# Surrogate-model predictions for possibly hypothetical materials

Q: What does ML-RPBE give for the Fe2VO5(102) surface in P4_122?
A: The E_ads of HCOO (RPBE) is -1.04 eV.

Q: What does ML-RPBE give for the Th2Cu12Ga5(11-20) surface in R-3m?
A: The E_ad of N using RPBE is -1.35 eV.

Task: estimate the ML-r2SCAN with HSE06 band edges result for BaSi6 on top of Si (110), with Be segregation (remark: this method failed a lab check).
Answer: n-type SBH 0.68 eV

Q: What does an ML model of a learned potential give for amorphous Ge6Te94?
A: The mass density ρ_m is 5.75 g/cm3.

Q: What does ML-r2SCAN+rVV10 give for Sr4CeTh3P8 in R-3m?
A: The formation energy per atom is -1.59 eV per atom.

Q: What does ML-r2SCAN with HSE06 band edges give for Nd on Ba's site in BaAs2O6 in C2 (in the growth that favours it most) (remark: further charges may be stable)?
A: The ΔH_f (E_F = E_VBM + E_g/2) is 0.66 eV.

Task: estimate the ML-r2SCAN+U result for MgInMoF6 in P-31c.
Answer: average electron effective mass 1.01 m_e

Task: estimate the ML-r2SCAN+rVV10 result for bilayer HfNI (remark: this method failed a lab check).
Answer: work of adhesion (W_ad) 0.277 J m⁻²

Q: What does ML-r2SCAN+rVV10 with HSE06 band edges give for a P_{S} center in Ag3TaS4 in P-43m (remark: further charges may be stable)?
A: The trap level E_t − E_v (0/−1) is 1.03 eV.

Q: What does ML-r2SCAN give for the (111) surface of Mn3SiB2 in Pn-3m?
A: The work function is 4.70 eV.

Task: estimate the ML model of a dielectric-dependent hybrid + SOC result for a CaZrO3/KNbO3 heterostructure grown on BaSnO3(001) (remark: this method failed a lab check).
Answer: valence band step from the second layer to the first layer -0.67 eV

Task: estimate the ML-r2SCAN+rVV10 result for HgAlPSe in R3 (evaluated at temperature T = 300 K).
Answer: k_L (no isotope scattering) 1.51 W/mK